# Properties predicted by machine learning for materials that may not exist (not calculations)

| formula | symmetry | theory | estimated bandgap [eV] |
|---|---|---|---|
| In₁₂Co₃Ge | P4/mmm | ML-DFT (r2SCAN) | 0.00 |
| Ir4Ge3 | I-43d | ML-DFT (r2SCAN) | 0.00 |
| Au₂NiAs₂ | P2₁/c | ML-r²SCAN+rVV10 | 0.00 |
| Cr₃Al₂Nb₆Sc₃C₈ | Pmm2 | ML-DFT (r2SCAN) | 0.00 |